Learned estimates of DFT results for possibly hypothetical materials (not calculations).

With ML-r2SCAN, we obtain for Mg₃Zr₂FePt₆ (#139) a cohesive energy of 5.5 eV/atom.
Calculations on Y₉Sc₄In₈Sb₃Au₁₂ (#8) with ML-r2SCAN yield a cohesive energy of 4.3 eV/atom.
Calculations on TiVMoTe (#216) with ML-r2SCAN yield a cohesive energy of 4.5 eV/atom.
Calculations on Ca₂ZrAl₃Ga₃Pd₃ (#156) with ML-r2SCAN yield a cohesive energy of 4.1 eV/atom.
With ML-r2SCAN, we obtain for Ca₂Ni₂SbP₂Pd₇ (#140) a cohesive energy of 4.3 eV/atom.
Calculations on Sc4Ga5Al (P4/m) with ML-r2SCAN yield a cohesive energy of 4.0 eV/atom.
Calculations on SrRu₄As₁₂ skutterudite with ML-r2SCAN yield a cohesive energy of 4.1 eV/atom.
Calculations on LiTaS2 (P63/mmc) with ML-r2SCAN yield a cohesive energy of 5.3 eV/atom.
With ML-r2SCAN, we obtain for Zr₅B₃ (#140) a cohesive energy of 6.4 eV/atom.
With ML-r2SCAN, we obtain for La₂₇Ru₁₇Zn (#1) a cohesive energy of 5.1 eV/atom.
With ML-r2SCAN, we obtain for Y₄Rh₃C₅ (#12) a cohesive energy of 6.5 eV/atom.
With ML-r²SCAN+rVV10, we obtain for RbSr₄Mg₂BS₈ (#62) a cohesive energy of 4.6 eV/atom.
With ML-r2SCAN, we obtain for Mn4Zn4In (I4/mmm) a cohesive energy of 2.4 eV/atom.
With ML-r2SCAN, we obtain for Sc₃NbZn₂₄In₄ (#38) a cohesive energy of 2.1 eV/atom.
With ML-r2SCAN, we obtain for Li₂MgCdAs₂ (#122) a cohesive energy of 2.6 eV/atom.
With ML-r2SCAN, we obtain for Co₂HfGa (#92) a cohesive energy of 5.0 eV/atom.
With ML-r2SCAN, we obtain for Mg2Rh2Ge (P4/mbm) a cohesive energy of 4.2 eV/atom.
With ML-r2SCAN, we obtain for TaMnB (#69) a cohesive energy of 6.3 eV/atom.
With ML-r2SCAN, we obtain for La₁₂MgNi₅ (#71) a cohesive energy of 4.2 eV/atom.
With ML-r²SCAN+rVV10, we obtain for SrHgTe2 (R3m) a cohesive energy of 2.9 eV/atom.
With ML-r2SCAN, we obtain for SrIn₅ (#71) a cohesive energy of 2.6 eV/atom.
Calculations on CaY₃O₂N₂ (#166) with ML-r2SCAN yield a cohesive energy of 6.3 eV/atom.
Calculations on Au₁₂ZnIn₃ (#25) with ML-r2SCAN yield a cohesive energy of 3.2 eV/atom.
With ML-r2SCAN, we obtain for Li₂Sr₈O₉ (#166) a cohesive energy of 5.0 eV/atom.
With ML-r²SCAN+rVV10, we obtain for ZrSn₂S₆ (#156) a cohesive energy of 4.4 eV/atom.
With ML-r2SCAN, we obtain for LaMg₂PN₄ (#121) a cohesive energy of 5.0 eV/atom.
Calculations on Mo₃Ga₂Ge₃ (#160) with ML-r2SCAN yield a cohesive energy of 4.4 eV/atom.
Calculations on NaAgPbCl4 (Imma) with ML-r²SCAN+rVV10 yield a cohesive energy of 3.2 eV/atom.
Calculations on Ba₄Au₂CuZn (#187) with ML-r²SCAN+rVV10 yield a cohesive energy of 3.2 eV/atom.
With ML-r2SCAN, we obtain for Mn3ReSnIr3Os3 (Fm-3m) a cohesive energy of 6.1 eV/atom.
Calculations on Y₄SbTe₃ (#166) with ML-r²SCAN+rVV10 yield a cohesive energy of 5.0 eV/atom.
With ML-r2SCAN, we obtain for Ge₂As₂S₇ (#7) a cohesive energy of 3.4 eV/atom.